Machine-learning estimates, not calculations

compound	method	work of separation [J/m²]
hexagonal Ta5N6(0001)/cubic LaRu2(111) interface	ML-estimated r²SCAN+rVV10	3.94